Formula & Symmetry & Method & Hole mass [m_e] \\
\hline
Li$_{2}$HfMoN$_{4}$ & #31 & ML-r²SCAN & 1.39 \\